| crystal | functional | remark | work of separation [J/m²] |
|---|---|---|---|
| Cu(111) bonded to TiSi$_2$(111) (C49 structure) | ML-r2SCAN+rVV10 | this method failed a lab check | 2.76 |